These calculated values have been blurred a little, so none is exact.

At the approximate r2SCAN+rVV10 level, the work of interfacial separation per unit area for Pt(111) on Pt2Si(100) (ThH2 structure) is 3.59 J m⁻².
This section concerns the Nb (110)/Al2O3 (11−20) (corundum structure) interface (remark: this method failed a lab check: a work of adhesion's change between two substrates), whose work of interfacial separation per unit area in approximate r2SCAN+rVV10 is about 2.25 J m⁻².
The approximate r2SCAN+rVV10 prediction for the interface separation energy of the InGaSb2 (100) [zincblende (110)]/WSe2 (0001) interface is about 0.21 J m⁻².
Estimated interface separation energy for the MoB (001)/SrNiF6 (11-20) interface (remark: this method failed a lab check: work of separation) (approximate r2SCAN+rVV10): about 1.93 J m⁻².
Within the approximate r2SCAN+rVV10 approximation, the work of interfacial separation per unit area for the Ag (111)/OsO2 (101) (rutile type) interface takes the value 1.07 J m⁻².
For the TiRu (100)/AuSn4 (010) interface, approximate r2SCAN+rVV10 gives the interface separation energy as 3.04 J m⁻².
The value we adopt for the approximate r2SCAN+rVV10 work of interfacial separation per unit area of CuZn(110) on SrVO3(110) (cubic perovskite structure) is 1.2 J m⁻².
In this work, the interface separation energy for the RbCl (100)/tetragonal HfO2 (001) interface at the approximate r2SCAN+rVV10 level is 0.46 J m⁻².
We consider P42/mbc PdSe(110) on Cmcm InPO4(010), for which the approximate r2SCAN+rVV10 interface separation energy is about 1.2 J m⁻².
The approximate r2SCAN+rVV10 number for the interface separation energy of P-4m2 AlInP2(001) [zincblende (100)] on C2/m Al2O3(100) is 0.5 J m⁻².
For a system consisting of the TiS2 (0001)/SrS2 (112) interface, the approximate r2SCAN+rVV10 interface separation energy is about 0.51 J m⁻².
System: Pm-3m PdCu3(111) on Pm-3m YZn(111); functional: approximate r2SCAN+rVV10; interface separation energy: 3.12 J m⁻².
The short answer is that the approximate r2SCAN+rVV10 interface separation energy for P-3m1 TiS2(0001) on Fm-3m Na2Te(111) is about 0.29 J m⁻².
Result for the Al (111)/HfSe2 (0001) interface (remark: this method failed a lab check: work of separation), approximate r2SCAN+rVV10 level, interface separation energy: about 0.58 J m⁻².
Note that the approximate r2SCAN+rVV10 interface separation energy for the W5Si3 (110)/Te (10-10) interface (remark: this method failed a lab check: work of separation) is about 2.96 J m⁻².
The table lists the approximate r2SCAN+rVV10 work of interfacial separation per unit area for the CuAu (101)/MoSi2 (001) (molybdenum disilicide type) interface as 2.76 J m⁻².
The approximate r2SCAN+rVV10 number for the work of interfacial separation per unit area of the Rh (001)/KBr (110) (rock salt type) interface (remark: this method failed a lab check: a work of adhesion's change between two substrates) is 0.44 J m⁻².
In the approximate r2SCAN+rVV10 description of I4/mmm MoSi2(001) on Imm2 SrSi6N8(100) (remark: this method failed a lab check: work of separation), the interface separation energy is 2.61 J m⁻².
